Machine-learning estimates, not calculations

bixbyite Sc2O3, Cl_O-Zr_Sc complex
functional: estimated HSE06
remark: shallow levels aren't counted
transition level above valence band (+2/0): 4.65 eV

hexagonal La2O3 [P-3m1], extra Mn atom between lattice sites in the first coordination shell of Sc substituting for La
functional: surrogate HSE06
remark: shallow levels aren't counted
(+5/+4) level measured from the valence band maximum: 0.96 eV

silicon, F interstitial paired with interstitial Li
functional: ML-estimated HSE06
remark: shallow levels aren't counted
ε(+2/0) − E_V: 0.29 eV

ZrSiO4 [I41/amd], Ca substituting for Zr next to the Zr vacancy
functional: estimated HSE06
remark: shallow levels aren't counted
ε(-2/-4) above the valence band maximum: 2.2 eV

rhombohedral LaAlO3, nearest-neighbor pair of substitutional germanium on the aluminum sublattice and a fluorine atom occupying an oxygen site
functional: ML-HSE06
remark: shallow levels aren't counted
+1/0 level, VBM-referenced: 4.98 eV

baddeleyite (ZrO2), Nb_Zr substitution beside a Mg_Zr substitution
functional: surrogate HSE06
remark: shallow levels aren't counted
+1/-1 thermodynamic level (from VBM): 1.17 eV

HfZrO4 [Pc], complex of substitutional Sr on the Hf sublattice and Te in place of one O atom, an ordered alloy
functional: ML-predicted HSE06
remark: shallow levels aren't counted
ε(0/-2) above the valence band maximum: 2.46 eV

zinc-blende GaSb [F-43m], 1NN complex of Na on the Ga sublattice with La substituting for Ga
functional: ML-predicted HSE06
remark: shallow levels aren't counted
0/-1 thermodynamic level (from VBM): 0.16 eV

θ-Al2O3, Hf_Al-Ta_Al complex
functional: ML-estimated HSE06
remark: shallow levels aren't counted
(0/-1) level measured from the valence band maximum: 5.62 eV

zincite (ZnO), Ag replacing a Zn atom paired with interstitial C
functional: ML-HSE06
remark: shallow levels aren't counted
location of ε(+1/0) above the valence band edge: 1.65 eV

bulk 2H-MoS2, nearest-neighbour pair of the Zn_Mo substitutional defect and substitutional Li on the Mo site
functional: ML-estimated HSE06
remark: shallow levels aren't counted
transition level above valence band (-2/-3): 1.16 eV

α-quartz SiO2, single Cu interstitial adjacent to an interstitial N atom
functional: surrogate HSE06
remark: shallow levels aren't counted
transition level above valence band (+1/0): 3.03 eV

diamond, H interstitial directly beside the Cu_i defect
functional: ML-predicted HSE06
remark: shallow levels aren't counted
transition level above valence band (+2/+1): 0.15 eV

crystalline InGaZnO4, with Ga and Zn ordered in rows, complex of zirconium replacing a gallium atom and a vacancy on the gallium site
functional: ML-predicted HSE06
remark: shallow levels aren't counted
+1/-1 level, VBM-referenced: 1.3 eV

zinc-blende GaAs, nearest-neighbor pair of a Fe atom at an interstitial site and a Ge atom occupying a Ga site
functional: ML-HSE06
remark: shallow levels aren't counted
+2/+1 level relative to the VBM: 0.38 eV

monoclinic HfO2, Ca on Hf's site next to Mn on Hf's site
functional: ML-HSE06
remark: shallow levels aren't counted
+2/+1 level relative to the VBM: 0.39 eV